formula & symmetry & case & functional & remark & result \\
\hline
amorphous Ge–Sb–Se (27 at.% Ge, 56 at.% Sb and 17 at.% Se) & - & - & ML-r²SCAN & a learned potential made the glass & static dielectric constant 35.1 \\
Sr2Ge2Se5 & P21/c & As on Se's site, in the growth that favours it most & ML-r2SCAN+rVV10 with HSE06 band edges & further charges may be stable & formation energy with Fermi level in mid gap 0.92 eV \\